| Crystal | Symmetry | System | Functional | Isotopically pure lattice thermal conductivity [W/(m K)] |
|---|---|---|---|---|
| CrTe7O16 | P1 | at 300 K | ML-r2SCAN | 1.55 |